Surrogate-model predictions

* film of β-W(100) on SiO2(100) [P41212]: surrogate r2SCAN+rVV10 (remark: this method failed a lab check: work of separation) W_sep 2.78 J/m^2
* film of PaAs(100) on PtGe2(110): surrogate r2SCAN+rVV10 W_sep 1.72 J/m^2
* R-3c AlF3(0001) on Pnma SnSe(100): surrogate r2SCAN+rVV10 W_sep 0.21 J/m^2
* film of MnIr(112) on SmRh(100): surrogate r2SCAN+rVV10 W_sep 4.16 J/m^2